Surrogate-model predictions

compound  symmetry  case  method  remark  result
diamond cubic Si  Fd-3m  interstitial Be next to interstitial vanadium (V, which isn't a vacancy)  ML-HSE06  -  pair binding energy for (Be_i-vanadium_i)^0 from Be_i^0 + vanadium_i^0 (isolated defects minus complex) 1.11 eV
Hf0.5Zr0.5O2 in hafnia's polar orthorhombic form, with Hf and Zr in alternate (001) planes  -  P_O-Zn_Hf complex  ML-estimated HSE06  shallow levels aren't counted  E(+6/+5) − E_VBM 0.35 eV
CdTe  -  interstitial Ge atom, q = 0, zinc-blende  surrogate HSE06  -  kinetic barrier to long-range diffusion 0.55 eV
monoclinic ZrO2  -  In substituting for Zr adjacent to interstitial F  estimated HSE06  shallow levels aren't counted  transition level above valence band (0/-2) 1.69 eV
α-Al2O3  -  Ag on Al's site next to N on O's site  ML-predicted HSE06  shallow levels aren't counted  -1/-2 level relative to the VBM 2.84 eV
beta-Ga2O3  C2/m  V_O-Li_i pair  ML-estimated HSE06  -  binding energy (positive if they attract) (Fermi level at mid-gap) -0.56 eV
2H-WS2  P63/mmc  1NN complex of Cu on the W sublattice with the W monovacancy  ML-HSE06  -  binding energy (positive if they attract) (Cu_W(0) + v_W(-1) → Cu_W–v_W(-1)) 1.55 eV
SiC  -  Mo_Si with a neighbouring V_Si [0], 3C  ML-predicted r2SCAN  -  migration barrier 4.8 eV
rutile SnO2  -  Mg occupying one Sn site adjacent to the Ti-on-Sn substitution  ML-HSE06  -  binding energy (positive if they attract) (Mg_Sn(+1) + Ti_Sn(0) → Mg_Sn–Ti_Sn(+1)) 0.77 eV
MgO  Fm-3m  first-neighbour pair formed by the Na_Mg substitutional defect and the P_Mg substitutional defect  estimated HSE06  -  binding energy (positive if they attract) (between neutral defects) 5.66 eV
C  Fd-3m  Pt atom occupying a C site next to Sn substituting for C  surrogate HSE06  shallow levels aren't counted  (+1/0) level measured from the valence band maximum 1.51 eV
zinc-blende SiGe  F-43m  V_Si defect with the Be_Ge substitutional defect as its nearest neighbour, an ordered alloy  surrogate HSE06  -  energy gain upon Be_Ge(-2) + v_Si(+1) + h⁺ → Be_Ge–v_Si(0) 1.35 eV
wurtzite AlN  -  Ni_i interstitial beside Ni substituting for Al  ML-predicted HSE06  shallow levels aren't counted  0/-1 thermodynamic level below the CBM 2.4 eV
wurtzite GaN  -  nearest-neighbor pair of a Be atom at an interstitial site and S on the N site  ML-estimated HSE06  shallow levels aren't counted  transition level above valence band (+3/+1) 2.82 eV
anatase TiO2  -  nearest-neighbor pair of substitutional strontium on the titanium sublattice and hafnium at a titanium site  estimated HSE06  -  binding energy (attraction positive) for Hf_Ti(0) + Sr_Ti(+1) → Hf_Ti–Sr_Ti(+1) -0.04 eV
monoclinic HfO2  -  P replacing a Hf atom beside Mn in place of one Hf atom  surrogate HSE06  -  binding energy of the pair in charge state +1 0.36 eV
zinc-blende GaAs  -  Se on As's site next to Sn on Ga's site  surrogate HSE06  shallow levels aren't counted  transition level below conduction band (+2/0) 0.32 eV
cuprite (Cu2O)  -  Ta on Cu's site next to a vacancy of Cu  surrogate HSE06  -  complex binding energy for total charge +1 1.5 eV
hexagonal La2O3  P-3m1  As_La substitution paired with a C atom at an interstitial site  ML-HSE06  -  binding energy of the -2 complex 2.14 eV
zircon, ZrSiO4  -  nearest-neighbor pair of an In_Si substitution and carbon substituting for oxygen  ML-predicted HSE06  -  binding energy, neutral complex from neutral partners 3.31 eV
α-quartz SiO2  -  C_i interstitial beside As in place of one O atom  ML-predicted HSE06  -  equilibrium binding energy at mid-gap 3.3 eV
bulk 2H-WSe2  -  Fe atom at an interstitial site beside a Be interstitial  ML-estimated HSE06  -  binding energy (positive if they attract) (Fermi level at the valence band's top) -1.18 eV
Sc2O3  Ia-3  Fe_Sc with a neighbouring V_Sc, q = -3, bixbyite  surrogate HSE06  -  activation energy for migration 2.35 eV
wurtzite ZnO  -  complex of Cu at a Zn site and an extra, interstitial Co atom  ML-predicted HSE06  -  binding energy for Cu_Zn(0) + Co_i(+2) → Cu_Zn–Co_i(+2) 0.44 eV
α-SnO  P4/nmm  Si-on-Sn substitution with an interstitial Cr atom as its nearest neighbour  estimated HSE06  -  binding energy (positive if they attract) (Si_Sn(0) + Cr_i(+2) → Si_Sn–Cr_i(+2)) 0.54 eV
diamond-cubic Ge  -  F on Ge's site next to P on Ge's site  surrogate HSE06  -  association energy for F_Ge(-1) + P_Ge(+1) → F_Ge–P_Ge(0) 1.27 eV
InGaAs2  -  +1 state of Pd interstitial, ordered zinc-blende  surrogate r2SCAN  -  migration barrier 0.21 eV
beta-Si3N4  -  single Ti atom replacing Si and Ti occupying one Si site on neighbouring sites  ML-predicted HSE06  shallow levels aren't counted  -1/-2 ionization level above the VBM 4.19 eV
quartz-type GeO2  -  sulfur atom occupying an oxygen site next to a vacancy on the germanium site  ML-estimated HSE06  shallow levels aren't counted  transition level above valence band (+1/0) 2.85 eV
zinc-blende GaSb  -  Te replacing a Sb atom next to an Y_Ga substitution  ML-estimated HSE06  -  binding energy (positive if they attract) (Te_Sb(+1) + Y_Ga(0) → Te_Sb–Y_Ga(+1)) 0.21 eV
tetragonal SrTiO3  -  Mg_Sr-Sc_Ti pair  ML-estimated HSE06  -  neutral complex dissociation energy 0.13 eV
h-BN  -  C_B-Mg_B complex  ML-estimated HSE06  -  binding energy associated with C_B(+1) + Mg_B(-1) → C_B–Mg_B(0) 1.95 eV